Machine-learning estimates, not calculations

Al (100) (Fm3̄m)/YSi (111) (Cmcm) by ML-r2SCAN+rVV10 → work of separation 1.9 J/m²